A fitted model's guesses for known or invented materials (not first-principles results).

With ML-r2SCAN+rVV10 and r2SCAN, we obtain for HgAsO [P3m1] a maximum e31,f of a clamped film of 0.310 C/m2.
Calculations on BaTe4SbAs2 [P4/mmm] with ML-r²SCAN yield an unscreened Drude plasma frequency ħω_p of 5.24 eV.
Calculations on Hf3Sc3Ga2Pt2S2 [Pmmm] with ML-r²SCAN yield a λ_dip (reflectance) of 468 nm.
With ML-r2SCAN shifted to the HSE06 gap, we obtain for ordered Na1.5Rb0.5O [Pnma] a photon energy hν at the 10 per micron onset of direct absorption of 4.21 eV.